Surrogate-model predictions

CuAu(001) [P4/mmm]/Ni₂B(110) [I4/mcm] junction / ML-predicted r2SCAN+rVV10 / separation work 4 J/m²
LaSb(100) [Fm3̄m]/InGaAs₂(100) [P4̄m2] [zincblende (110)] junction / ML-predicted r2SCAN+rVV10 (remark: this method failed a lab check: work of separation) / separation work 0.7 J/m²
AlGaN₂(100) [Pmc2₁] [wurtzite (11-20)]/B₆O(011̄2) [R3̄m] junction / ML-predicted r2SCAN+rVV10 / separation work 3.7 J/m²
LaH₂(111) [Fm3̄m]/AgGaSe₂(101) [I4̄2d] junction / ML-predicted r2SCAN+rVV10 (remark: this method failed a lab check: work of separation) / separation work 1.7 J/m²
LaS(100) [Fm3̄m]/Sr(101̄1) [P6₃/mmc] junction / ML-predicted r2SCAN+rVV10 / separation work 0.9 J/m²
TiAl(101) [P4/mmm]/SmRh(111) [Pm3̄m] junction / ML-predicted r2SCAN+rVV10 / separation work 3.4 J/m²
LaS(100) [Fm3̄m]/Al(100) [Fm3̄m] junction / ML-predicted r2SCAN+rVV10 / separation work 1.3 J/m²
R32 Ni3Se2(10-11) on Pm-3n Mo3Si(100) / ML-predicted r2SCAN+rVV10 / separation work 3.1 J/m²
Nb₅N₆(0001) [P6₃/mcm]/Ta₂Te₃(201̄) [C2/m] junction / ML-predicted r2SCAN+rVV10 / separation work 1.5 J/m²
RuAl(110) [Pm3̄m]/Bi₁₂GeO₂₀(110) [I23] junction / ML-predicted r2SCAN+rVV10 (remark: this method failed a lab check: work of separation) / separation work 1.3 J/m²
TiAl(110) [P4/mmm]/KBr(100) [Fm3̄m] junction / ML-predicted r2SCAN+rVV10 (remark: this method failed a lab check: work of separation) / separation work 0.3 J/m²
HfB₂(101̄1) [P6/mmm]/Ba₃SnO(110) [Pm3̄m] junction / ML-predicted r2SCAN+rVV10 / separation work 1.3 J/m²
PrMg(110) [Pm3̄m]/Zr₂Si(001) [I4/mcm] junction / ML-predicted r2SCAN+rVV10 / separation work 2.6 J/m²
LaSn₃(100) [Pm3̄m]/Pt₂Ge(101̄1) [P6̄2m] junction / ML-predicted r2SCAN+rVV10 / separation work 2.7 J/m²
CaMg₂As₂(101̄1) [P3̄m1]/Ba₃P₁₄(010) [P2₁/c] junction / ML-predicted r2SCAN+rVV10 / separation work 0.4 J/m²
TiO(001) [C2/m]/Sr₂NI(101̄4) [R3̄m] junction / ML-predicted r2SCAN+rVV10 (remark: this method failed a lab check: work of separation) / separation work 1.9 J/m²